These calculated values have been blurred a little, so none is exact.

Turning to substitutional yttrium on the hafnium site next to substitutional titanium on the hafnium site in tetragonal HfO₄Si (I4₁/amd), the approximate HSE06 binding energy Eb (neutral pair from neutral constituents, energy released on pairing) amounts to about -0.21 eV.
Next is GeSe on PtSe2, where approximate r²SCAN+rVV10 with HSE06 band edges puts the CBO (GeSe relative to PtSe₂) at 0.64 eV.
Entry for the fluorine interstitial at the interface between In₀.₅Ga₀.₅P and the GaAs(001) substrate (1.56×10¹⁴ per cm²): approximate HSE06 energy to transfer the dopant from the GaAs interior to the interface = -0.26 eV.
The predicted binding energy Eb (neutral pair from neutral constituents, energy released on pairing) for C on O's site next to interstitial K in α-quartz SiO2 (P3221), using approximate HSE06, is about 4.7 eV.
With exchange and correlation described by approximate HSE06, the (4+/3+) CTL above the VBM for substitutional hafnium on the aluminum site next to substitutional carbon on the oxygen site in sapphire (Al₂O₃) (remark: C_O–Hf_Al(+4) may not be converged; the host may rearrange around C_O–Hf_Al(+4)) is about 1.65 eV.
Applied to the boron impurity occupying silicon site 1 in plane 3, surrounded by 4 Si, at an amorphous Ti₀.₅₀Si₀.₅₀ contact on silicon (sample 11), approximate r²SCAN (VASP, relaxed) gives the segregation energy ΔE_seg vs. bulk as -0.70 eV.
For reference, the approximate HSE06 (−/2−) CTL above the VBM for a nitrogen–boron divacancy in h-BN (P6₃/mmc) (remark: the host may rearrange around v_B–v_N(-2)) is 4.10 eV.
The predicted lowest energy found at a separation of 4.57 Å relative to the nearest-neighbor pair (charge state +2) for substitutional fluorine on the oxygen site next to substitutional aluminum on the zinc site in wurtzite OZn, using approximate r2SCAN, is about -0.59 eV.
Checked the approximate r²SCAN+rVV10 with HSE06 band edges CBO (MoO₃ relative to HfSe₃) for a MoO₃/HfSe₃ heterobilayer (remark: unreliable, as it has next to no gap) and got -0.82 eV.
Result for Sb in place of As at the interface of In0.5Al0.5As on In0.5Ga0.5As(001) (0.72×10¹⁴ per cm²), approximate r2SCAN level, energy to transfer the dopant from the In₀.₅Al₀.₅As interior to the interface: about -0.2 eV.
Entry for Sn in the Cu matrix (T = 650 K): approximate r2SCAN free energy of solute segregation to grain boundaries = -0.6 eV.
